Machine-learning estimates, not calculations

wurtzite AlN in P63mc, W at an Al site beside a Ti atom occupying an Al site
functional: surrogate HSE06
remark: shallow levels aren't counted
-1/-2 thermodynamic level (from VBM): 5.28 eV

alpha-Al2O3 in R-3c, complex of substitutional W on the Al site and the Al monovacancy at nearest-neighbour separation
functional: ML-predicted HSE06
remark: shallow levels aren't counted
ε(0/-1) above the valence band maximum: 3.56 eV

monoclinic ZrO2 in P21/c, Nb on the Zr site next to interstitial Fe
functional: ML-predicted HSE06
remark: shallow levels aren't counted
+3/+2 level relative to the VBM: 2.16 eV

C in Fd-3m, P at a C site paired with Se on the C site
functional: ML-predicted HSE06
remark: shallow levels aren't counted
thermodynamic charge transition level (+1/0) from the valence band: 3.59 eV

alpha-GaN, In at a site normally held by Ga in the first coordination shell of the W_Ga substitutional defect
functional: surrogate HSE06
remark: shallow levels aren't counted
ε(+3/+2) above the valence band maximum: 1.21 eV

rutile TiO2 in P42/mnm, interstitial Cu in the first coordination shell of As on the O sublattice
functional: surrogate HSE06
remark: shallow levels aren't counted
transition level above valence band (+6/+4): 1.73 eV

elemental silicon-I, complex of interstitial vanadium and interstitial Cu
functional: ML-predicted HSE06 hybrid DFT
remark: shallow levels aren't counted
(2+/+) CTL above the VBM: 0.48 eV

cubic Y2O3 in Ia-3, Zn on Y's site next to interstitial Y
functional: ML-estimated HSE06
remark: shallow levels aren't counted
+2/0 thermodynamic level (from VBM): 4.13 eV

2H-WS2 in P63/mmc, nearest-neighbour pair of the Ti-on-W substitution and an interstitial N atom
functional: ML-predicted HSE06
remark: shallow levels aren't counted
transition level above valence band (0/-1): 0.37 eV

beta-silicon nitride in No. 176, Si-on-N antisite neighboring interstitial vanadium
functional: ML-predicted DFT-HSE06
remark: shallow levels aren't counted
transition level above valence band (+1/0): 3.05 eV

cubic Sc2O3, complex of Hf at a Sc site and a Lu_Sc substitution
functional: surrogate HSE06
remark: shallow levels aren't counted
transition level for +2/+1 relative to the VBM: 0.02 eV

3C-SiC in F-43m, substitutional Ga on the C site as a nearest neighbour of B substituting for Si
functional: ML-estimated HSE06
remark: shallow levels aren't counted
location of ε(+1/0) above the valence band edge: 0.74 eV

Hf0.5Zr0.5O2 in hafnia's polar orthorhombic form, with Hf and Zr in alternate (001) planes, complex of copper on the zirconium site and a rhenium atom occupying a hafnium site
functional: ML-predicted HSE06
remark: shallow levels aren't counted
transition level above valence band (-4/-5): 5.25 eV

zinc-blende CdTe, nearest-neighbour pair of one F atom in an interstitial position and Ag substituting for Cd
functional: surrogate HSE06
remark: shallow levels aren't counted
-1/-2 thermodynamic level (from VBM): 0.6 eV

α-quartz SiO2, substitutional K on the Si site in the first coordination shell of an interstitial Cu atom
functional: estimated HSE06
remark: shallow levels aren't counted
+3/+2 thermodynamic level (from VBM): 0.07 eV

monoclinic HfO2, Ba at a site normally held by Hf adjacent to one Hf atom in place of a host O atom
functional: estimated HSE06
remark: shallow levels aren't counted
ε(-1/-2) above the valence band maximum: 4.43 eV

InGaZnO4 in P2/m, nearest-neighbor pair of substitutional Sb on the Ga sublattice and a Fe atom occupying a Ga site, an ordered alloy
functional: ML-estimated HSE06
remark: shallow levels aren't counted
transition level for +2/+1 relative to the VBM: 1.97 eV

hexagonal La2O3, extra, interstitial nitrogen atom beside antimony on the lanthanum site
functional: ML-predicted HSE06
remark: shallow levels aren't counted
+3/+1 ionization level above the VBM: 2.2 eV

tetragonal SrTiO3, Fe on Ti's site next to Si on Sr's site
functional: estimated HSE06
remark: shallow levels aren't counted
location of ε(0/-1) above the valence band edge: 3.08 eV

wurtzite ZnO, H_i defect and the Sb_Zn substitutional defect on neighbouring sites
functional: ML-predicted HSE06
remark: shallow levels aren't counted
+1/0 level, VBM-referenced: 2.4 eV

zinc-blende SiGe, nearest-neighbour pair of the Co-on-Si substitution and the V_Si defect, an ordered alloy
functional: estimated HSE06
remark: shallow levels aren't counted
transition level above valence band (0/-1): 0.4 eV

zinc-blende AlAs, Ge on Al's site next to P on As's site
functional: ML-estimated HSE06
remark: shallow levels aren't counted
position of the +1/-1 level above the VBM: 2.07 eV

wurtzite BeO, N_i defect and one Re atom in place of a host Be atom on neighbouring sites
functional: estimated HSE06
remark: shallow levels aren't counted
transition level above valence band (+4/+2): 0.14 eV

cubic ZnSe, nearest-neighbor pair of Si on the Zn site and Ge on the Zn site
functional: ML-estimated HSE06
remark: shallow levels aren't counted
position of the +2/0 level above the VBM: 2.03 eV